At the ML-r²SCAN+rVV10 level, amorphous Pb73Bi15S12 oxide (remark: a learned potential made the glass) shows an elastic modulus (E) of 29.7 GPa.